Neural-network predictions for known or invented materials (not simulated directly)

At the ML-DFT-r2SCAN level, triclinic SrBa₃Sb₂O₉ (P-1, #2) shows an electronic permittivity by r2SCAN of 3.60. At the ML-HSE06, on the structure from r2SCAN level, triclinic RhRbAs₂O₇ (P1, #1) shows an electronic permittivity in HSE06 of 3.36. At the ML-DFT-HSE06 level, monoclinic Mg₂Si₅N₈ (Cc, #9) shows an electronic permittivity of 3.86. According to ML-DFT-HSE06, orthorhombic AuMgCsS₂ (Cmme, #67) has an electronic permittivity of 4.30. According to ML-r2SCAN and r2SCAN+rVV10, BiSI (Pnma) has an electronic permittivity of 8.7. According to ML-DFT-HSE06, triclinic AuCa₂O₂Cl (P-1, #2) has an electronic permittivity of 3.66. At the ML-DFT-HSE06 level, trigonal CeNaRbF₆ (P-31c, #163) shows an electronic permittivity of 1.94. At the ML-DFT-r2SCAN level, triclinic SnLi₄F₇ (P1, #1) shows an electronic permittivity by r2SCAN of 2.20. At the ML-DFT-HSE06 level, cubic SnRb₂Cl₆ (Fm-3m, #225) shows an electronic permittivity of 2.73. According to ML-DFT-HSE06, cubic Ba₄P₆N₁₂S (I-43m, #217) has an electronic permittivity of 3.96. At the ML-DFT-r2SCAN level, rhombohedral Ga₂CdSe₄ (R-3m, #166) shows an electronic permittivity by r2SCAN of 7.03. At the ML-DFT-HSE06 level, SrPtC2 (Amm2) shows an electronic permittivity of 9.3. According to ML-DFT-HSE06, monoclinic PuAg₂O₄ (P2/m, #10) has an electronic permittivity of 5.71. According to ML-DFT-r2SCAN, tetragonal PtTiZr₂O₈ (I-4, #82) has an electronic permittivity by r2SCAN of 6.59. According to ML-DFT-HSE06, Lu4Sn3O12 (P-1) has an electronic permittivity of 3.86. At the ML-r2SCAN and r2SCAN+rVV10 level, trigonal Ba₃Te₂S (P-3m1, #164) shows an electronic permittivity of 5.11. At the ML-HSE06, on the structure from r2SCAN level, rhombohedral BiTiMg₂TmO₇ (R-3, #148) shows an electronic permittivity of 4.46. At the ML-DFT-HSE06 level, triclinic NbTiCaO₆ (P1, #1) shows an electronic permittivity of 4.26. At the ML-DFT-HSE06 level, triclinic Bi₃InAl₂S₉ (P1, #1) shows an electronic permittivity of 7.24. According to ML-DFT-HSE06, Ca3FeO4F (I4/mcm) has an electronic permittivity of 3.50. According to ML-DFT-HSE06, MnBiSbTe4 (I4/m) has an electronic permittivity of 17.5. According to ML-r2SCANh, monoclinic Ir₄Cu₃K₅O₁₂ (C2/m, #12) has an electronic permittivity of 5.57. At the ML-DFT-r2SCAN level, orthorhombic CdCl₂ (Pnma, #62) shows an electronic permittivity by r2SCAN of 3.33. At the ML-DFT-HSE06 level, orthorhombic V₂Na₄O₇ (P2₁2₁2₁, #19) shows an electronic permittivity of 2.67. At the ML-DFT-HSE06 level, orthorhombic MnAlO₃ (Pnma, #62) shows an electronic permittivity of 4.55. At the ML-HSE06, on the structure from r2SCAN level, La6V2Ga4B2Mo2O29 (P63) shows an electronic permittivity in HSE06 of 3.86. At the ML-DFT-r2SCAN level, TlGaO3 (P63/mmc) shows an electronic permittivity of 5.22. At the ML-DFT-HSE06 level, tetragonal TmBaF₅ (P4/mmm, #123) shows an electronic permittivity of 2.40. According to ML-DFT-r2SCAN, monoclinic Tl₉Pm₂Rb₆I₂₁ (C2/m, #12) has an electronic permittivity by r2SCAN of 4.01. According to ML-DFT-r2SCAN, tetragonal ordered Mg₀.₂₅Zn₀.₇₅Te (I-42m, #121) has an electronic permittivity by r2SCAN of 6.93. According to ML-DFT-r2SCAN, trigonal In₃ScS₆ (P-31c, #163) has an electronic permittivity by r2SCAN of 6.64. According to ML-DFT-r2SCAN, triclinic ZnMg₂Rb₄Cl₉ (P-1, #2) has an electronic permittivity by r2SCAN of 2.67.